Estimates, from a fitted model

For each compound: ML-estimated electrical resistivity [μΩ-cm]; ML-estimated temperature of fusion [kelvin]; ML-estimated mean atomic volume [Å³ per atom]; ML-estimated enthalpy of formation from the elements [eV/atom]; ML-estimated Debye temperature [K]
GePtC, 90 1260 14.2 0.12 302
Na24Sb136, 90 588 31 -0.11 163
Ga2O, 35 828 15.3 -1.1 328
CoYAsO, 200 1796 15.5 -1.9 360
LiTbSi, 110 1633 20 -0.64 386
Sr(SbNi)2, 37 1431 21 -0.58 233
NdSb2, 110 1488 28 -0.9 221
TiSiAs, 47 1727 15.7 -0.70 541
Ni8Pr7Ge10, 100 1551 18.7 -0.77 303
Fe0.02Ta0.98, 22 2951 18.0 -0.02 256
BaAl9Ru2, 100 1599 18.7 -0.44 386
V4Co2O, 130 1731 11.6 -0.73 439
LaZr5ScVN9, 150 2334 12.4 -1.8 552
Ga8Ir2Se, 230 1121 18.1 -0.41 267
YAl13, 14 1032 17.9 -0.16 446
ScCuP, 55 1745 15.0 -1.0 445
CrSc0.75Mn3.25SiB2, 160 1744 11.1 -0.49 643
Bi2Eu, 100 1130 32 -0.75 140
YAu3, 20 1560 19.3 -0.66 186
Y3Ru4Pb13, 130 1061 24 -0.25 164
GdPtSi, 90 2007 19.1 -1.2 256
Na2AlPb, 220 796 27 -0.17 195
TaSi2Au2, 46 1415 16.1 -0.21 255
Ni5SiB2, 42 1460 9.6 -0.41 470
Ce3Ti0.0467InC0.8873N0.025, 180 1465 27 -0.53 212
Si0.06Zr1.94CS (P6_3/mmc, hexagonal), 40 2836 15.3 -1.5 568
CaCu2As2 (I4/mmm, tetragonal), 52 1269 17.7 -0.58 279
ErCo6Sn6, 80 1405 16.9 -0.23 370
LaCrPO, 1400 1758 17.5 -2.1 307
Ba3Fe8P8, 120 1599 17.5 -0.78 404
Co0.7Pt1.3, 13 1772 13.8 -0.10 302
PrMnGa6, 49 1091 18.2 -0.38 310